Formula  Method  Remark  Density ρ [g/cc]
a-Ge<sub>0.35</sub>Te<sub>0.27</sub>Ga<sub>0.19</sub>Sb<sub>0.19</sub>  ML-r²SCAN+rVV10  a learned potential made the glass  5.54
amorphous Zr79B21  ML-r2SCAN  a learned potential made the glass  6.30
amorphous Se79Y16Al5 oxynitride with 56% N  ML-r²SCAN+rVV10  a learned potential made the glass  4.24
a-Zr<sub>0.51</sub>Ta<sub>0.38</sub>Si<sub>0.11</sub>O<sub>2.19</sub>  ML-r²SCAN+rVV10  a learned potential made the glass  6.13
amorphous silicon aluminum oxynitride (Al/(Si+Al) = 0.15, N/(N+O) = 0.76)  ML-r²SCAN+rVV10  a learned potential made the glass  2.96
a-Ta<sub>0.6</sub>Ti<sub>0.21</sub>Ge<sub>0.13</sub>Hf<sub>0.06</sub>O<sub>2.3</sub>  ML-r²SCAN+rVV10  a learned potential made the glass  6.59
amorphous tantalum oxynitride (N/(N+O) = 0.46)  ML-r²SCAN+rVV10  a learned potential made the glass  8.91
amorphous hafnium silicon barium oxynitride (Si/(Hf+Si+Ba) = 0.28, Ba/(Hf+Si+Ba) = 0.23, N/(N+O) = 0.24)  ML-r²SCAN+rVV10  a learned potential made the glass  6.62
a-Si<sub>0.63</sub>Te<sub>0.28</sub>Sc<sub>0.09</sub>O<sub>1.96</sub>  ML-r²SCAN+rVV10  a learned potential made the glass  3.38
a-Zr<sub>0.6</sub>Ta<sub>0.26</sub>Lu<sub>0.09</sub>Ti<sub>0.05</sub>O<sub>2.08</sub>  ML-r²SCAN+rVV10  a learned potential made the glass  6.52
a-Ga<sub>0.32</sub>Se<sub>0.29</sub>S<sub>0.22</sub>Ge<sub>0.17</sub>  ML-r²SCAN+rVV10  a learned potential made the glass  4.40
a-In<sub>0.7</sub>Zn<sub>0.17</sub>Sn<sub>0.13</sub>O<sub>x</sub>  ML-r²SCAN+rVV10  a learned potential made the glass  6.70